compound	space group	method	remark	result
BL TaTcTe4	-	ML-r2SCAN+rVV10	this method failed a lab check	work of separation 0.35 J/m^2
NiPd6Cu	Fm-3m, No. 225	ML-r2SCAN	-	G 54 GPa